Estimated by a model fitted to DFT

Crystal	System	Theory	Remark	Result
diamond-cubic Ge	Ni in an interstitial position complexed with a Ge interstitial	ML-predicted DFT-HSE06	-	binding energy (positive if they attract) (Fermi level at the valence band's top) 0.3 eV
baddeleyite-type HfO2	O vacancy complexed with a N-for-O substitution	ML-estimated DFT-HSE06	-	binding energy (positive if they attract) (N_O(+2) + v_O(+2) → N_O–v_O(+4)) -0.38 eV
alpha-Al2O3	Lu-for-Al substitution complexed with a Br-for-O substitution	ML-DFT-HSE06	-	binding energy (positive if they attract) (Br_O(-1) + Lu_Al(0) → Br_O–Lu_Al(-1)) 0.5 eV
4H-SiC	N in an interstitial position complexed with an Al-for-Si substitution	ML-DFT-HSE06	shallow levels aren't counted	transition level above valence band (+2/+1) 0.15 eV